Machine-learning estimates, not calculations

* Ru(10-10)/Ni$_3$B(010) interface: ML-estimated r²SCAN+rVV10 work per unit area to separate the interface into two free surfaces 5.85 J m-2